Estimates for ideal, clean interfaces

## cubic Ni(100) on monoclinic NbAs$_{2}$(10$\bar{1}$)
ML-predicted r2SCAN+rVV10 results
W$_{sep}$: 3.02 J m⁻²

## rhombohedral LaSb$_{5}$O$_{12}$(10$\bar{1}$4) on tetragonal InGaAs$_{2}$(100) [zincblende (110)]
ML-predicted r2SCAN+rVV10 results
W$_{sep}$: 0.89 J m⁻²

## monoclinic Ni$_{3}$Sn$_{4}$(001) on cubic LiBr(100)
ML-predicted r2SCAN+rVV10 results
remark: this method failed a lab check: work of separation
W$_{sep}$: 0.37 J m⁻²

## cubic HfN(100) on monoclinic TaAs$_{2}$(20$\bar{1}$)
ML-predicted r2SCAN+rVV10 results
W$_{sep}$: 2.33 J m⁻²

## orthorhombic ZrGe$_{2}$(001) on tetragonal CaO$_{2}$(001)
ML-predicted r2SCAN+rVV10 results
remark: this method failed a lab check: work of separation
W$_{sep}$: 3.26 J m⁻²

## cubic NdPt$_{2}$(110) on cubic BaSe(100)
ML-predicted r2SCAN+rVV10 results
remark: this method failed a lab check: work of separation
W$_{sep}$: 1.11 J m⁻²

## orthorhombic CuSe$_{2}$(101) on hexagonal NbAu$_{2}$(11$\bar{2}$0)
ML-predicted r2SCAN+rVV10 results
W$_{sep}$: 2.1 J m⁻²

## tetragonal VNi$_{3}$(001) on TiSi$_{2}$(001) [Cmcm]
ML-predicted r2SCAN+rVV10 results
W$_{sep}$: 4.32 J m⁻²